Rough figures, taken from calculations and perturbed at random.

The approximate HSE06 hybrid DFT metastable (-/2-) defect level below the bottom of the conduction band for a F_O-V_Hf pair in monoclinic ordered Hf0.5Zr0.5O2 (Pc, no. 7, alloy with ordered site occupancy) (remark: F_O–v_Hf can rearrange into a lower defect) is about 3.4 eV.
[approximate HSE06 hybrid DFT] The metastable (-/2-) defect level below the bottom of the conduction band for an Al_Zr-Y_Hf pair in monoclinic ordered Hf0.5Zr0.5O2 (Pc, no. 7, alloy with ordered site occupancy) is about 3.92 eV.
Approximate HSE06 hybrid DFT | a C_O-Ti_Zr pair in monoclinic ZrO2 (P21/c, no. 14) | metastable (0/-) defect level below the bottom of the conduction band | about 1.8 eV
What does approximate HSE06 hybrid DFT give for the metastable (4+/3+) defect level below the bottom of the conduction band of a N_O-H_i pair in ZnO (remark: N_O–H_i(+4) may not be converged)? about 2.49 eV.
Here the metastable (0/-) defect level below the bottom of the conduction band for a vacancy of O next to interstitial H in monoclinic HfO2 (P21/c) (remark: the atom fills the vacancy) is given by approximate HSE06 hybrid DFT as 0.77 eV.
With exchange and correlation described by approximate HSE06 hybrid DFT, the metastable (0/-) defect level below the bottom of the conduction band for a N_O-V_O pair in theta-Al2O3 (C2/m, no. 12) is 2.41 eV.
Result for the point defect H_i in Si, approximate HSE06 hybrid DFT level, metastable (+/0) defect level below the bottom of the conduction band: 0.24 eV.
Checked the approximate HSE06 hybrid DFT metastable (0/-) defect level below the bottom of the conduction band for a Zn_Ga-V_As pair in GaAs and got -0.26 eV.
Question: For a N_O-N_O pair in beta-Ga2O3, what is the metastable (-/2-) defect level below the bottom of the conduction band in approximate HSE06 hybrid DFT? Answer: 1.2 eV.
The table lists the approximate HSE06 hybrid DFT metastable (+/0) defect level below the bottom of the conduction band for a Ca_Ga-Ga_i pair in GaN as 0.6 eV.
Turning to a Si_Hf-O_i pair in monoclinic ordered Hf0.5Zr0.5O2 (Pc, no. 7, alloy with ordered site occupancy), the approximate HSE06 hybrid DFT metastable (2+/+) defect level below the bottom of the conduction band amounts to about 4.43 eV.
When an O_i-O_i pair in cubic Y2O3 (Ia-3, no. 206) is treated with approximate HSE06 hybrid DFT, the metastable (0/-) defect level below the bottom of the conduction band is 3.3 eV.
